Machine-learning estimates, not calculations

{"compound": "Nb3B4(001) [Immm] on Sr2Ge(001) [Pnma]", "method": "surrogate r2SCAN+rVV10", "remark": "this method failed a lab check: work of separation", "W_sep [J m⁻²]": 1.9}
{"compound": "Cu2HgSiTe4(001) [I-42m] on CdZnTe2(112) [P-4m2] [zincblende (110)]", "method": "surrogate r2SCAN+rVV10", "W_sep [J m⁻²]": 0.3}
{"compound": "Tc(0001) [P6_3/mmc] on Fe3Al2Si4(010) [Cmcm]", "method": "surrogate r2SCAN+rVV10", "W_sep [J m⁻²]": 4}
{"compound": "MoSi2(001) [I4/mmm] on SnSe2(0001) [P-3m1]", "method": "surrogate r2SCAN+rVV10", "remark": "this method failed a lab check: work of separation", "W_sep [J m⁻²]": 1.3}
{"compound": "TaNi2(110) [I4/mmm] on Pt2Si(100) [I4/mmm]", "method": "surrogate r2SCAN+rVV10", "W_sep [J m⁻²]": 3.9}
{"compound": "Fd-3m LaRu2(111) on Pm-3m NbIr3(100)", "method": "surrogate r2SCAN+rVV10", "W_sep [J m⁻²]": 3.7}
{"compound": "I4/m Nb5Te4(100) on Fd-3m YRh2(110)", "method": "surrogate r2SCAN+rVV10", "W_sep [J m⁻²]": 1.6}
{"compound": "Ir3Si4(100) [Pnma] on Zr5Te6(10-10) [P-3m1]", "method": "surrogate r2SCAN+rVV10", "W_sep [J m⁻²]": 1.8}
{"compound": "CuAl(11-2) [C2/m] on CdF2(110) [Fm-3m]", "method": "surrogate r2SCAN+rVV10", "remark": "this method failed a lab check: work of separation", "W_sep [J m⁻²]": 1.4}
{"compound": "Ga(111) [Cmce] on Fe(110) [Im-3m]", "method": "surrogate r2SCAN+rVV10", "W_sep [J m⁻²]": 3.4}
{"compound": "InF3(0001) [R-3c] on Al4CO4(110) [Cmc2_1]", "method": "surrogate r2SCAN+rVV10", "W_sep [J m⁻²]": 1.6}
{"compound": "I4/mmm TiH2(101) on P63/mmc YCuO2(11-20)", "method": "surrogate r2SCAN+rVV10", "remark": "this method failed a lab check: work of separation", "W_sep [J m⁻²]": 1.3}